Surrogate-model predictions

crystal  symmetry  system  method  remark  result
hafnon, HfSiO4  -  La at a site normally held by Hf next to Y on the Si sublattice  estimated HSE06  shallow levels aren't counted  0/-1 thermodynamic level (from VBM) 1.02 eV
beta-Si3N4  -  La occupying one Si site as a nearest neighbour of Hf occupying one Si site  estimated HSE06  -  binding energy of the neutral pair 0.36 eV
4H-SiC  P63mc  Cl_C-Ti_Si complex  ML-HSE06  shallow levels aren't counted  energy of the +2/+1 transition above the valence band top 2.09 eV
2H-MoS2  -  interstitial Co atom in the first coordination shell of a single Hf atom replacing Mo  surrogate HSE06  -  binding energy (positive if they attract) (Fermi level at mid-gap) 1.07 eV
rock-salt MgO  -  +1 state of vacancy-mediated Cl_O (V_O partner)  estimated r2SCAN  -  energy barrier for diffusion (excluding formation) 4.62 eV
hcp Co  -  B_Co bound to a nearest-neighbour Co vacancy  estimated r2SCAN  -  migration barrier 0.76 eV
zinc-blende GaSb  -  mobile interstitial S in the 0 charge state  estimated r2SCAN  -  rate-limiting migration barrier 0.85 eV
zircon-type ZrSiO4  -  substitutional carbon on the oxygen sublattice paired with a chromium interstitial  ML-HSE06  shallow levels aren't counted  thermodynamic 0/-1 level above the valence band 4.52 eV
zincite (ZnO)  -  zinc vacancy next to a beryllium interstitial  surrogate HSE06  -  binding energy of the complex formed via v_Zn(-2) + Be_i(+2) → v_Zn–Be_i(0) 4.15 eV
monoclinic ZrO2  P21/c  W on Zr's site next to interstitial F  ML-estimated HSE06  shallow levels aren't counted  +2/+1 ionization level above the VBM 0.66 eV
rutile TiO2  P42/mnm  P on Ti's site next to Sc on Ti's site  estimated HSE06  shallow levels aren't counted  ε(0/-2) − E_V 3.08 eV
ferroelectric orthorhombic HfO2  -  S on the O site beside Nb on the Hf site  surrogate HSE06  -  complex binding energy with E_F at the conduction band's bottom 0.84 eV
C  Fd-3m  interstitial Co diffusion, diamond-cubic, charge +2  surrogate r2SCAN  -  kinetic barrier to long-range diffusion 1 eV
WSe2  P63/mmc  I migration by the interstitial mechanism, bulk 2H, charge +1  ML-estimated HSE06  -  migration energy 1.12 eV
monoclinic Ga2O3  -  P_Ga-S_O pair  ML-estimated HSE06  -  binding energy of the neutral pair 0.33 eV
α-quartz SiO2  -  N_O-O_i complex  surrogate HSE06  -  binding energy (positive if they attract) (between neutral defects) 2.02 eV